Surrogate-model predictions

{"compound": "Bi(0001) on YIr2(100)", "method": "ML-predicted r2SCAN+rVV10", "work of separation [J/m2]": 1.62}
{"compound": "Ca2Ge(001) on AgScSe2(10-12)", "method": "ML-predicted r2SCAN+rVV10", "work of separation [J/m2]": 1.2}
{"compound": "Cu(100) on CuBr(111)A", "method": "ML-predicted r2SCAN+rVV10", "remark": "this method failed a lab check: work of separation", "work of separation [J/m2]": 1.2}
{"compound": "ReO3(110) covered by TiN(001)", "method": "ML-predicted r2SCAN+rVV10", "remark": "this method has passed no lab check, and failed one on pairs that react", "work of separation [J/m2]": 1.45}
{"compound": "Fm-3m Cu(110) on Cmcm TiSi2(021)", "method": "ML-predicted r2SCAN+rVV10", "work of separation [J/m2]": 2.86}
{"compound": "MnPt(001) on cubic La(100)", "method": "ML-predicted r2SCAN+rVV10", "work of separation [J/m2]": 3.14}
{"compound": "HfIr3(111) on Pd2Si(11-21)", "method": "ML-predicted r2SCAN+rVV10", "work of separation [J/m2]": 4.26}
{"compound": "F-43m GaP(110) on R-3m SnSb2Te4(0001)", "method": "ML-predicted r2SCAN+rVV10", "work of separation [J/m2]": 0.28}
{"compound": "Pm-3m VRh3(111) on Fm-3m NiSi2(110)", "method": "ML-predicted r2SCAN+rVV10", "work of separation [J/m2]": 4.25}
{"compound": "Co2MnSn(111) on CuS(0001)", "method": "ML-predicted r2SCAN+rVV10", "work of separation [J/m2]": 2.81}
{"compound": "Ti5Si4(100) on Zr3Al3C5(0001)", "method": "ML-predicted r2SCAN+rVV10", "work of separation [J/m2]": 2.75}
{"compound": "CoSn2(110) on TlInTe2(110)", "method": "ML-predicted r2SCAN+rVV10", "remark": "this method failed a lab check: work of separation", "work of separation [J/m2]": 0.8}